Approximate values from a learned model for possibly hypothetical materials (not simulated directly).

Q: What does ML-r²SCAN+rVV10 give for Nb–As–S glass (21 at.% Nb, 31 at.% As and 48 at.% S) (remark: a learned potential made the glass)?
A: The density is 3.88 g/cm³.

Task: estimate the ML-r²SCAN+rVV10 result for Ta₀.₄₃Ge₀.₃₅Nb₀.₁₅Si₀.₀₇Ox glass (remark: a learned potential made the glass).
Answer: density 5.38 g/cm³

Q: What does ML-r²SCAN+rVV10 give for Y₀.₄₈Si₀.₄₅Ti₀.₀₇Ox glass (remark: a learned potential made the glass)?
A: The density is 3.97 g/cm³.

Q: What does ML-r²SCAN+rVV10 give for niobium tantalum oxide glass (Ta/(Nb+Ta) = 0.08) (remark: a learned potential made the glass)?
A: The density is 4.34 g/cm³.

Task: estimate the ML-r²SCAN+rVV10 result for Al-Hf-Y-O-N glass (cation ratio Al:Hf:Y = 46:36:18, N/(N+O) = 0.24) (remark: a learned potential made the glass).
Answer: density 6.25 g/cm³

Task: estimate the ML-r²SCAN+rVV10 result for amorphous Si72Mg28 oxynitride with 50% N (remark: a learned potential made the glass).
Answer: density 2.85 g/cm³

Q: What does ML-r²SCAN+rVV10 give for amorphous Zr87Al13 oxide (remark: a learned potential made the glass)?
A: The density is 5.28 g/cm³.

Q: What does ML-DFT-r2SCAN give for Ni–Al–Hf–N glass (47 at.% Ni, 20 at.% Al, 11 at.% Hf and 22 at.% N) (remark: a learned potential made the glass)?
A: The density is 7.76 g/cm³.

Q: What does ML-r²SCAN+rVV10 give for Si₀.₆₂Na₀.₁₉B₀.₁₉Ox glass (remark: a learned potential made the glass)?
A: The density is 2.22 g/cm³.

Task: estimate the ML-DFT-r2SCAN result for amorphous Y83Al17 (remark: a learned potential made the glass).
Answer: density 4.42 g/cm³

Task: estimate the ML-r²SCAN+rVV10 result for Ta₀.₃₇Al₀.₃₆Nb₀.₂₇Ox glass (remark: a learned potential made the glass).
Answer: density 5.40 g/cm³

Q: What does ML-DFT-r2SCAN give for Fe–Ti–P glass (79 at.% Fe, 8 at.% Ti and 13 at.% P) (remark: a learned potential made the glass)?
A: The density is 7.03 g/cm³.

Task: estimate the ML-r²SCAN+rVV10 result for Si-Ca-O-N glass (cation ratio Si:Ca = 59:41, N/(N+O) = 0.55) (remark: a learned potential made the glass).
Answer: density 2.92 g/cm³

Task: estimate the ML-r²SCAN+rVV10 result for amorphous Ge41Hf33Al26 oxide (remark: a learned potential made the glass).
Answer: density 5.81 g/cm³

Task: estimate the ML-r²SCAN+rVV10 result for amorphous Si40Hf32Zr28 oxide (remark: a learned potential made the glass).
Answer: density 5.31 g/cm³

Task: estimate the ML-r²SCAN+rVV10 result for Si-Hf-O-N glass (cation ratio Si:Hf = 76:24, N/(N+O) = 0.72) (remark: a learned potential made the glass).
Answer: density 4.74 g/cm³